Machine-learning estimates for known or invented materials

ML-r2SCAN+rVV10 with HSE06 band edges gives AgSbF6(100) (Ia-3) contacted by MgAg(100) (Pm-3m) (remark: this method failed a lab check) an E_c − E_F at the interface of -0.01 eV.
ML-r2SCAN+rVV10 with HSE06 band edges predicts that YNiBi(110) (F-43m) contacted by TiW(110) (Fd-3m) [bcc (110)] (remark: this method failed a lab check) has an E_c − E_F at the interface of 0.09 eV.
ML-r2SCAN+rVV10 with HSE06 band edges predicts that Pm-3m TiIr3(110) on Fm-3m K2S(111) (remark: this method failed a lab check) has an E_c − E_F at the interface of 0.36 eV.
ML-r2SCAN+rVV10 with HSE06 band edges predicts that Im-3m Ta(100) on F-43m CdSe(110) (remark: this method failed a lab check) has an E_c − E_F at the interface of -0.22 eV.